According to ML-r²SCAN, trigonal BaYMg2In2 (P-3m1, trigonal) has a width of the photon-energy range with hyperbolic dispersion of 0.000 eV.
According to ML-r²SCAN, tetragonal Zn4Ag15Sn (P4/mmm, tetragonal) has a width of the photon-energy range with hyperbolic dispersion of 0.000 eV.